* monoclinic Ga<sub>8</sub>Mg<sub>3</sub> in C2/m: ML-r2SCAN interband ε2 (5 eV) 2.05
* monoclinic BHMgO<sub>2</sub> in C2: ML-HSE06 predicted least direct gap with spin-orbit coupling 6.90 eV
* orthorhombic Ag<sub>2</sub>CoY<sub>3</sub> in Cmmm: ML-r2SCAN permittivity at 633 nm (ε1) -1.8
* Ca<sub>4</sub>Bi<sub>2</sub>O(001) with an AlB2-type YSi<sub>2</sub>(10-10) overlayer: ML-r²SCAN+rVV10 with HSE06 band edges (remark: this method failed a lab check) hole barrier -0.09 eV
* tetragonal B<sub>2</sub>C<sub>2</sub>La<sub>3</sub>N<sub>3</sub> in I4/mmm: ML-r2SCAN volume 13.6 Å³/atom
* trigonal BaGeO<sub>6</sub>Te in P312: ML-r2SCAN vibrational free energy (100 K) 69.7 meV/atom
* YTi2Mn in I4/mmm: ML-r2SCAN magnetisation 0.036 T
* monoclinic Ag<sub>4</sub>Ca<sub>2</sub>Sr<sub>3</sub> in C2/m: ML-r2SCAN interband ε2 (1.5 eV) 13.7
* orthorhombic Cu<sub>5</sub>Rb<sub>3</sub>Se<sub>5</sub> in Cmcm: ML-r²SCAN+rVV10 colour CIELAB (L*) 46.9
* orthorhombic NiRh<sub>3</sub>Ti<sub>4</sub> in Pmmm: ML-r2SCAN mean sound speed 2.82 km/s
* monoclinic IrMn<sub>2</sub>Ni<sub>9</sub> in C2/m: ML-r2SCAN spin polarisation at Fermi level -47 %
* Zr3Rh3InSn2 in Amm2: ML-r2SCAN mean sound speed 2.90 km/s
* tetragonal cadmium borohydride in I4<sub>1</sub>22: ML-r²SCAN + SOC valence spin splitting 0.22 meV
* MnCuBi in P63/mmc: ML-r²SCAN+rVV10 elastic constant (C13) 41 GPa
* tetragonal ordered GeSe<sub>0.8</sub>S<sub>1.2</sub> in I-42d: ML-r²SCAN+rVV10 mean phonon frequency 206 cm-1
* tetragonal Al<sub>2</sub>PdV in P4/mmm: ML-r2SCAN hydrostatic bulk modulus 135 GPa